ML estimates for known or invented materials

Formula	Theory	Remark	Effective work function [eV]
crystalline CuBi on amorphous Al2O3 with 7 O/nm² between them	ML-r2SCAN meta-GGA	a learned potential made the glass; this method failed a lab check	5.23